Rb2ZnTiS4 [Fddd], temperature: 300; ML-r²SCAN+rVV10; κ_L (avg., isotopically pure, 300 K, r2SCAN-BTE) 0.81 W/(m K)
amorphous As11Ga10S61Se18; ML-r²SCAN+D3 (remark: a learned potential made the glass); energy of formation -0.10 eV/atom
crystalline ReRu on amorphous HfO2; ML-r²SCAN (remark: a learned potential made the glass); unrelaxed W_sep 1.86 J/m²
ZrCuSb2 [P4/nmm]; ML-r²SCAN; room-temperature resistivity 29.2 μΩ cm
amorphous Nb57Hf43 oxide; ML-r²SCAN+rVV10 (remark: a learned potential made the glass); mass density (ρ) 6.20 g/cc
TiN(100) (Fm-3m) grown on WS2(0001) (P6_3/mmc); ML-r²SCAN+rVV10 (remark: this method failed a lab check); work of interfacial separation 0.70 J/m²
AlFe4Ni3BiO12 [P1], neutral O vacancy, O-rich; ML-r²SCAN+U; E_f 3.63 eV
amorphous Ti44Hf39Al17 oxide; ML-r²SCAN+rVV10 (remark: a learned potential made the glass); Young's modulus 139 GPa
Dy6H16F4N4Pt [P2_1/c]; ML-HSE06 (remark: 4f levels left out); predicted energy band gap 2.40 eV
amorphous SiO2/HfO2 with an oxide layer of 50% Be and 50% P; ML-r²SCAN (remark: a learned potential made the glass; this method failed a lab check; the HfO2 is largely crystalline); ΔVt -0.133 V
amorphous 31.5Nb2O5-26Li2O-42.5SiO2 (mol%); ML-r²SCAN with HSE06's shift (remark: a learned potential made the glass; this method failed a lab check); predicted Tauc gap 4.51 eV
Ba5Co2Ge2 [Pbam], (010) surface; ML-r²SCAN; γ_surf 0.36 J/m²